Estimates, from a fitted model

# ML-estimated average atomic volume [Å³]; ML-estimated highest Raman-active frequency [meV]
K3Sr3GaAs4: 30.9 30
K2RuN3F3O5: 15.15 170
Ba$_6$Cl$_2$H$_4$N$_2$NiO: 22.1 170
Zn$_{0.95}$Cu$_{0.05}$SeO$_3$: 13.52 100
BaCr$_3$CuO$_8$: 11.71 95
I$_4$MnNd: 37.8 22
orthorhombic Mo$_2$O$_4$Rb$_3$ (Cmcm): 19.83 88
ordered Ga$_{0.5}$Al$_{0.5}$Fe: 12.66 42